These calculated values have been blurred a little, so none is exact

Formula	Space group	System	Method	Remark	Transition level above valence band (+4/+3) [eV]
polar orthorhombic HfO2	Pca21	Zr on the Hf sublattice and the C_O substitutional defect side by side	approximate HSE06	the host may rearrange around C_O–Zr_Hf(+4); C_O–Zr_Hf(+4) may not be converged	2.61